Estimates for ideal, clean interfaces

## P6/mmm TaB2(10-11) on C2/m Lu2Si2O7(010)
ML-estimated r2SCAN+rVV10 results
remark: this method failed a lab check: work of separation
W_sep: 0.8 J m-2

## cubic ZrRu (111) deposited on hexagonal PtSn (10-11)
ML-estimated r2SCAN+rVV10 results
W_sep: 3.7 J m-2

## monoclinic Nb6C5 (110) deposited on trigonal SrMg2Bi2 (0001)
ML-estimated r2SCAN+rVV10 results
remark: this method failed a lab check: work of separation
W_sep: 2 J m-2

## cubic AuZn (111) deposited on hexagonal Hf5Ge3 (0001)
ML-estimated r2SCAN+rVV10 results
W_sep: 3.6 J m-2

## Im-3m Li(110) on Fd-3m LiGa(111)
ML-estimated r2SCAN+rVV10 results
W_sep: 1.1 J m-2

## Fd-3m YRh2(100) on Pm-3m ZrRu(100)
ML-estimated r2SCAN+rVV10 results
W_sep: 4.4 J m-2

## trigonal Ac2O3 (0001) deposited on orthorhombic BaGeO3 (001)
ML-estimated r2SCAN+rVV10 results
W_sep: 0.9 J m-2

## film of V (110) on Pt-terminated PtCoO2 (0001)
ML-estimated r2SCAN+rVV10 results
remark: this method has passed no lab check, and failed one on pairs that react
W_sep: 7.7 J m-2

## film of Be (0001) on LaAlO3 (11−20)
ML-estimated r2SCAN+rVV10 results
remark: this method failed a lab check: a work of adhesion's change between two substrates
W_sep: 1.3 J m-2

## rhombohedral NaHF2 (11-20) deposited on cubic Cu3TaS4 (110)
ML-estimated r2SCAN+rVV10 results
W_sep: 0.5 J m-2

## P42/mnm RuO2(100) on R-3m CuRhO2(01-12)
ML-estimated r2SCAN+rVV10 results
remark: this method failed a lab check: work of separation
W_sep: 2 J m-2

## orthorhombic BaAg2 (011) deposited on fcc Cu (110)
ML-estimated r2SCAN+rVV10 results
W_sep: 1.9 J m-2

## cubic BP (110) deposited on cubic Y2Ti2O7 (110)
ML-estimated r2SCAN+rVV10 results
W_sep: 0.8 J m-2

## hexagonal Dy (0001) deposited on hexagonal Ta3AlC2 (0001)
ML-estimated r2SCAN+rVV10 results
W_sep: 3.6 J m-2

## film of Al (001) on Ta3N5 (110)
ML-estimated r2SCAN+rVV10 results
remark: this method failed its lab check
W_sep: 1.4 J m-2

## NaCl-type ThSe (100) deposited on NaCl-type TbTe (100)
ML-estimated r2SCAN+rVV10 results
W_sep: 1.2 J m-2

## P63/mcm Zr5Si3(10-10) on P63/mmc Ti3AlC2(0001)
ML-estimated r2SCAN+rVV10 results
W_sep: 4.1 J m-2

## tetragonal LaCuOS (001) deposited on orthorhombic In4Se3 (100)
ML-estimated r2SCAN+rVV10 results
W_sep: 1.2 J m-2

## cubic MgAu (110) deposited on orthorhombic Nb3B4 (101)
ML-estimated r2SCAN+rVV10 results
W_sep: 2.8 J m-2

## NiAs-type RhTe (10-11) deposited on CsCl-type NdCd (100)
ML-estimated r2SCAN+rVV10 results
W_sep: 3.4 J m-2

## fcc Co (100) deposited on monoclinic CuAl (001)
ML-estimated r2SCAN+rVV10 results
W_sep: 3.5 J m-2

## hexagonal Sr (10-10) deposited on hexagonal Zn (10-10)
ML-estimated r2SCAN+rVV10 results
W_sep: 1.4 J m-2

## orthorhombic SrSn (001) deposited on chalcopyrite ZnSnSb2 (100)
ML-estimated r2SCAN+rVV10 results
remark: this method failed a lab check: work of separation
W_sep: 1.1 J m-2

## cubic InSb (111)A deposited on hexagonal BaAgSb (11-20)
ML-estimated r2SCAN+rVV10 results
W_sep: 0.9 J m-2